Neural-network predictions (not calculations):

With ML-DFT-r2SCAN, we obtain for Y2Pt3Al5 (P4mm) a B_0 of 123 GPa. With ML-DFT-r2SCAN, we obtain for PuNi3-type GdCo3 a B_0 of 119 GPa. Calculations on Zn2Cu2Si2GeSb3Se2 (I4mm) with ML-DFT-r2SCAN yield a B_0 of 69 GPa. Calculations on Fe2BiNd3 (Cmmm) with ML-DFT-r2SCAN yield a B_0 of 58 GPa. Calculations on CsLiGa2Te2Se2 (P2) with ML-r2SCAN+rVV10 yield a B_0 of 23.4 GPa. Calculations on La2ErMn2B11 (P3m1) with ML-DFT-r2SCAN yield a B_0 of 164 GPa. Calculations on NaCo3O8 (C2/m) with ML-r2SCAN+U yield a B_0 of 58 GPa. With ML-DFT-r2SCAN, we obtain for Zr20V3MoRh16 (C2/m) a B_0 of 164 GPa. Calculations on Ca2TeS3O10 (P42/nbc) with ML-DFT-r2SCAN yield a B_0 of 46.8 GPa. Calculations on Sc4SbBi3 (P63/mmc) with ML-DFT-r2SCAN yield a B_0 of 64 GPa. With ML-r2SCAN+rVV10, we obtain for Sb18RhS28 (P-421m) a B_0 of 31.3 GPa. With ML-DFT-r2SCAN, we obtain for La8MgScAg10 (Cm) a B_0 of 53 GPa.